Calculated results with some random noise added

We ran approximate HSE06 on a fluorine–strontium defect pair (F_O–Sr_Hf) in m-HfO2 and found that its binding energy (positive if they attract) (F_O(+1) + Sr_Hf(-2) → F_O–Sr_Hf(-1)) is 0.47 eV.